Machine-learning estimates for known or invented materials (not calculations):

With ML-r2SCAN+rVV10 and r2SCAN, we obtain for Ba6Y3Ag3Pb2Se14 (P21) a mean energy of the longitudinal polar phonons of 20.5 meV. Calculations on HgGaAlTeSe3 (P1) with ML-r2SCAN+rVV10 and r2SCAN yield a mean energy of the longitudinal polar phonons of 20.0 meV. With ML-r2SCAN, we obtain for RbCuF6 (R-3) a mean energy of the longitudinal polar phonons of 27.9 meV. Calculations on BeIn2SnO6 (R3) with ML-r2SCAN yield a mean energy of the longitudinal polar phonons of 71.3 meV.